Surrogate-model predictions

[ML-DFT-HSE06] wurtzite ZnO in P6₃mc, defect pair of an As-on-Zn substitution and the Li interstitial: binding energy (positive if they attract) (As_Zn(+1) + Li_i(+1) + e⁻ → As_Zn–Li_i(+1)) = -0.33 eV
[estimated DFT-HSE06] zinc blende SiC, defect pair of a Mg-on-Si substitution and the Ni interstitial: binding energy (positive if they attract) (Mg_Si(-1) + Ni_i(+1) → Mg_Si–Ni_i(0)) = 2.06 eV